# ML estimates for real and hypothetical materials (not first-principles results)

compound, symmetry, theory, ε2^inter(1 eV)
AgTePdAu, Pmma, ML-r2SCAN meta-GGA, 21.1
Ti6C, P-31m, ML-r2SCAN meta-GGA, 35.1
C₂SSiTa₄, P6̄m2, ML-r2SCAN meta-GGA, 42.9
DyLaTiW, P4mm, ML-r2SCAN meta-GGA, 41.9
La2Ni4SiP3, P4mm, ML-r2SCAN meta-GGA, 20.9
LiTa3Os4, R-3m, ML-r2SCAN meta-GGA, 20.1
Y2NiZnC, P4/mmm, ML-r2SCAN meta-GGA, 19.7
Y13Sb2Se12, Pmm2, ML-r²SCAN+rVV10, 9.9
La2RhMgIn, P21/m, ML-r2SCAN meta-GGA, 34.9
SSe₂Th₃, Immm, ML-r2SCAN meta-GGA, 19.9
Fe₂HfRh, I4̄m2, ML-r2SCAN meta-GGA, 37.5
AgGa₂La₄Pd₄, Pm, ML-r2SCAN meta-GGA, 36.3